Estimates, from a fitted model

Columns: ML-estimated elastic constant C33 [GPa]; ML-estimated room-temperature thermal conductivity [W/mK]; ML-estimated Debye temperature [kelvins]; ML-estimated formation enthalpy [eV/atom]; ML-estimated melting point [kelvins]
YCuBRh3: 334 27.1 381 -0.59 1700
C2CuMn3O10Ti: 168 2.29 450 -1.98 1300
Y2Ni3Ge5: 191 15.2 346 -0.68 1400
CoCuPt2: 264 63 299 -0.14 1500
Rb0.99Tl0.01N3: 28.9 1.53 217 0.02 600
MgP2: 86 7.2 412 -0.53 1300
MnSbRu: 195 11.9 286 -0.23 1500
CFe0.98Mg0.02O3: 132 4.23 520 -1.57 1200
Rb3N: 20.9 1.26 103 0.08 570
HoMn2B2C: 300 10.7 520 -0.51 1900
NaAg3Cr2O8: 92 0.92 258 -1.29 890
Be0.5Cd1.5SiO4 [R-3]: 216 3.10 432 -2.39 1700
LaFe2B2Se [I4/mmm]: 192 5.5 393 -0.71 1700
Fe0.85Si0.15IF: 36.5 1.17 177 -1.48 890
LiIr4: 417 51 348 -0.13 2100
FCo2: 221 26.9 373 -0.91 1300
Fe4.94Co0.06Ge3: 262 3.67 376 -0.13 1300
BaScTi4N7 [P63mc]: 317 3.74 600 -1.66 2100
Ba2Nb3Mo2O9: 312 10.1 470 -2.63 1900
YMnGe3: 159 6.7 303 -0.52 1300
Mn0.99Mg0.01CO3: 130 3.95 531 -1.86 1300
Na3PF8: 61 1.52 327 -3.08 720
ZnIn [P63mc]: 74 96 168 -0.04 470
Zr0.75Ce0.25O2 [P42/nmc]: 268 4.08 484 -3.75 2200